Rough figures, taken from calculations and perturbed at random.

The approximate DFT-HSE06 prediction for the energy relative to the main interface site (in place of Ga, in the fourth atomic layer of In0.5Ga0.5P) of Fe in place of Al, Ga or In at the interface of In0.5Al0.5P on In0.5Ga0.5P(001) (1.55×10¹⁴ per cm²) is about -0.09 eV.
For carbon substituted for germanium or silicon at the interface of Si₀.₅Ge₀.₅ grown on Si(110) (1.19×10¹⁴ per cm²) (remark: the alloy is an ordered stand-in), approximate DFT-r2SCAN gives the energy relative to the main interface site (in place of Si, in the first atomic layer of Si) as about -0.01 eV.
System: P_Ge at the GaAs/Ge(110) heterointerface (1.46×10¹⁴ per cm²); functional: approximate DFT-HSE06; energy relative to the main interface site (in place of Ge, in the second atomic layer of Ge): about 0.2 eV.
For the Al₀.₅Ga₀.₅As/GaAs(001) heterojunction with an interfacial C_As defect (1.56×10¹⁴ per cm²), approximate DFT-HSE06 gives the energy relative to the main interface site (in place of As, in the interior of Al0.5Ga0.5As) as 0.1 eV.
Our approximate DFT-r2SCAN estimate of the energy relative to the main interface site (in place of Si, in the first atomic layer of Si) for B_Si at the GaP/Si(001) heterointerface (1.69×10¹⁴ per cm²) is 0.2 eV.
According to approximate DFT-r2SCAN, the energy relative to the main interface site (in place of As, in the third atomic layer of GaAs) for O in place of As or P at the interface of In0.5Ga0.5P on GaAs(001) (1.56×10¹⁴ per cm²) equals about 0.5 eV.
For Cd substituting for Ga or In at the In₀.₅Ga₀.₅P/GaAs(001) interface (1.56×10¹⁴ per cm²), the approximate DFT-HSE06 energy relative to the main interface site (in place of Ga, in the interior of GaAs) is about 0.14 eV.
Approximate DFT-r2SCAN energy relative to the main interface site (in place of Ge, in the interior of Si0.25Ge0.75) for Ga_Ge or Ga_Si at the Ge/Si₀.₂₅Ge₀.₇₅(001) heterointerface (1.59×10¹⁴ per cm²) (remark: the alloy is an ordered stand-in): 0.10 eV.
What does approximate DFT-r2SCAN give for the energy relative to the main interface site (as an interstitial, in the interface) of Cu as an interstitial at the interface of Si on Si0.75Ge0.25(001) (1.66×10¹⁴ per cm²) (remark: the alloy is an ordered stand-in)? about 0.0 eV.
This section concerns P_Ge at the GaAs/Ge(110) heterointerface (1.46×10¹⁴ per cm²), whose energy relative to the main interface site (in place of Ge, in the first atomic layer of Ge) in approximate DFT-HSE06 is -0.03 eV.
The approximate DFT-r2SCAN result for the energy relative to the main interface site (in place of Si, in the interior of Si0.25Ge0.75) of C_Ge or C_Si at the Ge/Si₀.₂₅Ge₀.₇₅(001) heterointerface (1.59×10¹⁴ per cm²) (remark: the alloy is an ordered stand-in) is 0.1 eV.
At the approximate DFT-HSE06 level, the energy relative to the main interface site (in place of Ga, in the interior of GaSb) for the InAs/GaSb(001) heterojunction with an interfacial Be_Ga defect (1.33×10¹⁴ per cm²) is 0.02 eV.
In the case of Sn in place of Ga or In at the interface of In0.5Ga0.5P on GaAs(001) (1.56×10¹⁴ per cm²), the energy relative to the main interface site (in place of Ga, in the interior of In0.5Ga0.5P) from approximate DFT-HSE06 is 0.12 eV.
